Machine-learning estimates for possibly hypothetical materials (not calculations):

crystal, space group, functional, (ρλ)_max (worst transport axis) [×10⁻¹⁶ Ω m²]
Bi3Pd4Zn7, Pm, ML-r²SCAN, 37.5
C1 Ge2 Ta1 V1, "P3m1, No. 156", ML-r²SCAN+rVV10, 37.0
LaY2Mn3, R3m, ML-r²SCAN, 57
Mo10 Rh6 Sc1 Ti5 V6, "Pmmm, No. 47", ML-r²SCAN, 20.3
Ni2 Sn5 Y4, "C2/m, No. 12", ML-r²SCAN, 41.7
Co3 Si2 W3, "Pmmm, No. 47", ML-r²SCAN, 22.1
Al3 Au8 La2, "Cmmm, No. 65", ML-r²SCAN, 19.7
Au13 Ir3, "Amm2, No. 38", ML-r²SCAN, 18.8